Estimates from a network trained on simulations for possibly hypothetical materials (not calculations):

Al0.63Si0.29Ti0.08O1.685 glass was studied in an ML model of a learned potential, where its density (d) equals 2.7 g cm⁻³. Within an ML model of a learned potential, Ir0.42Ge0.11Te0.47 glass is found to have a density (d) of 5.2 g cm⁻³. Within an ML model of a learned potential, amorphous As34Te66 is found to have a density (d) of 5.5 g cm⁻³. Si0.72La0.17Ta0.11O1.97 glass was studied in an ML model of a learned potential, where its density (d) equals 3.5 g cm⁻³. Within an ML model of a learned potential, Y0.51Al0.34Si0.15O1.575 glass is found to have a density (d) of 4.1 g cm⁻³. Si0.08Sb0.31Te0.19Se0.42 glass was studied in an ML model of a learned potential, where its density (d) equals 4.9 g cm⁻³. amorphous Si67Y33 oxynitride with 27% N was studied in an ML model of a learned potential, where its density (d) equals 3.5 g cm⁻³. Within an ML model of a learned potential, SiAlOxNy glass (Si:Al = 79:21, O:N = 60:40) is found to have a density (d) of 2.7 g cm⁻³. Within an ML model of a learned potential, Si0.41Ti0.38La0.21O1.895 glass is found to have a density (d) of 3.9 g cm⁻³. Within an ML model of a learned potential, Ge0.88Mg0.12O1.88 glass is found to have a density (d) of 3.2 g cm⁻³. Within an ML model of a learned potential, Si0.41Ta0.35Al0.18Sc0.06O2.055 glass is found to have a density (d) of 4.2 g cm⁻³. amorphous As93Mg7 oxynitride with 37% N was studied in an ML model of a learned potential, where its density (d) equals 4.0 g cm⁻³. Ge0.31Te0.23Se0.46 glass was studied in an ML model of a learned potential, where its density (d) equals 4.5 g cm⁻³. amorphous As39Mg25La24Al12 oxide was studied in an ML model of a learned potential, where its density (d) equals 4.4 g cm⁻³. Within an ML model of a learned potential, amorphous Ga34Se66 is found to have a density (d) of 4.5 g cm⁻³. amorphous Sb87Sr13 oxide was studied in an ML model of a learned potential, where its density (d) equals 4.4 g cm⁻³.